Machine-learning estimates, not calculations

Ag(100) [Fm-3m]/PtSi(100) [Pnma] / ML-r2SCAN+rVV10 / work of separation W_sep: 2.3 J m⁻²
Fm-3m Na2O(110) on F-43m ZnSe(110) / ML-r2SCAN+rVV10 / work of separation W_sep: 1.3 J m⁻²
Pb(111) [Fm-3m]/YAg(110) [Pm-3m] / ML-r2SCAN+rVV10 / work of separation W_sep: 1.7 J m⁻²
Ti3AlC2(0001) [P63/mmc]/NbRu(110) [P4/mmm] / ML-r2SCAN+rVV10 / work of separation W_sep: 5 J m⁻²
YGa2(11-20) [P6/mmm]/BaB2O4(11-20) [R3c] / ML-r2SCAN+rVV10 (remark: this method failed a lab check: work of separation) / work of separation W_sep: 1.3 J m⁻²
ScB12(110) [Fm-3m]/In2O3(110) [Ia-3] / ML-r2SCAN+rVV10 (remark: this method failed a lab check: work of separation) / work of separation W_sep: 3.2 J m⁻²
Ti3Se4(10-10) [P63/m]/TiAl3(101) [I4/mmm] / ML-r2SCAN+rVV10 / work of separation W_sep: 1.8 J m⁻²
AuZn(111) [Pm-3m]/HoTl(100) [Pm-3m] / ML-r2SCAN+rVV10 / work of separation W_sep: 3.1 J m⁻²
Fm-3m Au(110) on Pnma Co2Si(101) / ML-r2SCAN+rVV10 / work of separation W_sep: 3.1 J m⁻²
Ti-terminated Ti5Si3(10−11) (Mn5Si3 type) covered by Y(0001) / ML-r2SCAN+rVV10 (remark: this method has passed no lab check, and failed one on pairs that react) / work of separation W_sep: 2.8 J m⁻²
GaPO4(10-10) [P3121]/MoS2(0001) [P63/mmc] / ML-r2SCAN+rVV10 / work of separation W_sep: 0.2 J m⁻²
Cmmm BiTi8O7(010) on I-42d CuPN2(110) / ML-r2SCAN+rVV10 (remark: this method failed a lab check: work of separation) / work of separation W_sep: 2.3 J m⁻²
I-42d ZnSnAs2(110) on Pm-3m BaSnO3(110) / ML-r2SCAN+rVV10 / work of separation W_sep: 1.3 J m⁻²
P2/c GdTaO4(010) on R-3m TlErS2(0001) / ML-r2SCAN+rVV10 / work of separation W_sep: 0.2 J m⁻²
Ag(100) [Fm-3m]/Ti2O(0001) [P-3m1] / ML-r2SCAN+rVV10 / work of separation W_sep: 3.2 J m⁻²
I4/mmm HfH2(101) on Pbcn Mo2C(010) / ML-r2SCAN+rVV10 / work of separation W_sep: 3.5 J m⁻²